Estimated by a model fitted to DFT

At the estimated HSE06 level, Hf incorporated on the Ge sublattice next to Cu in an interstitial position in quartz-type germanium oxide shows a binding energy (positive if they attract) (Hf_Ge(0) + Cu_i(+2) → Hf_Ge–Cu_i(+2)) of 0.34 eV.